Machine-learning estimates (not first-principles results).

the LaZn<sub>5</sub>/BP(001) metal-semiconductor junction was studied in ML-r2SCAN meta-GGA, where its γ<sub>int</sub> equals 0.68 J/m2.
Pm-3m Fe4N(111) on F-43m VFeSb(110) was studied in ML-r2SCAN+rVV10 (remark: this method failed a lab check), where its ideal work of separation equals 4.13 J/m2.